formula  symmetry  functional  remark  maximum zone-center phonon frequency (no LO-TO splitting) [cm-1]
triclinic CH2N4  #1  ML-r2SCAN+rVV10  without LO-TO splitting  3403